Machine-learning estimates, not calculations

alpha-Al2O3 (R-3c), nearest-neighbor pair of Si replacing an O atom and substitutional Mg on the Al sublattice by ML-predicted HSE06 (remark: shallow levels aren't counted) → ε(-2/-3) measured down from the conduction band edge 2.66 eV
rutile SnO2, single Zn atom replacing Sn paired with Mn at a site normally held by Sn at nearest-neighbour distance by ML-estimated HSE06 (remark: shallow levels aren't counted) → ε(0/-1) measured down from the conduction band edge 1.61 eV